Estimates, from a fitted model

Na$_{3}$Pr$_{14}$Ir$_{6}$O$_{36}$ [R$\bar{3}$c] sample notes — ML-estimated lattice constant c should be 8.00 Å.